compound	theory	remark	CBM of the second layer relative to the first layer [eV]
Ga0.375In0.625As/Sn0.09375Ge0.90625 heterostructure on InP(001)	ML-HSE06 with spin–orbit coupling	this method failed a lab check	0.1
In0.4375Al0.375Ga0.1875As/In0.25Al0.75As0.8125Sb0.1875 on InP(001)	ML-HSE06 with spin–orbit coupling	this method failed a lab check	0.5
In0.1875Al0.125Ga0.6875As0.8125P0.1875/MgSe heterostructure on InP(001)	ML-HSE06 with spin–orbit coupling	this method failed a lab check	0.7
In0.3125Ga0.6875As0.75Sb0.25/In0.5Al0.4375Ga0.0625As heterostructure on InP(001)	ML-HSE06 with spin–orbit coupling	this method failed a lab check	0.3
Ga0.25In0.75As/Ga0.9375Al0.0625Sb heterostructure on GaSb(001)	ML-HSE06 with spin–orbit coupling	this method failed a lab check	0.9
AlP0.5As0.5/In0.1875Al0.25Ga0.5625As heterostructure on GaP(001)	ML-HSE06 with spin–orbit coupling	this method failed a lab check	0.4
AlP/Al0.375Ga0.625P on GaSb(001)	ML-HSE06 with spin–orbit coupling	this method failed a lab check	0.0
GaAs/Al0.6875Ga0.3125As0.375P0.625 heterostructure on GaP(001)	ML-HSE06 with spin–orbit coupling	this method failed a lab check	-0.3
InAs0.0625P0.9375/In0.875Al0.125P on InAs(001)	ML-HSE06 with spin–orbit coupling	this method failed a lab check	0.2
Ga0.75In0.25As/Al0.5In0.5P heterostructure on GaAs(110)	ML-HSE06 with spin–orbit coupling	this method failed a lab check	0.3
In0.1875Al0.8125Sb/MgS on GaAs0.0625Sb0.9375(001)	ML-HSE06 with spin–orbit coupling	this method failed a lab check	-0.2
Hg0.375Cd0.125Mg0.5Te/Hg0.3125Mg0.6875S0.0625Se0.125Te0.8125 on MgSe0.1875Te0.8125(110)	ML-HSE06 with spin–orbit coupling	this method failed a lab check	0.0
Al0.0625In0.9375As/CdSe heterostructure on GaSb(001)	ML-HSE06 with spin–orbit coupling	this method failed a lab check	0.2
In0.125Al0.5Ga0.375N/Ga0.1875Al0.8125N heterostructure on GaN(10−10)	ML-HSE06 with spin–orbit coupling	this method failed a lab check	0.7
Ge0.875Si0.125/Ga0.625In0.375As heterostructure on GaAs(110)	ML-HSE06 with spin–orbit coupling	this method failed a lab check	-0.2
Al0.3125In0.6875P/Ge0.4375Si0.5625 heterostructure on GaAs(110)	ML-HSE06 with spin–orbit coupling	this method failed a lab check	-0.3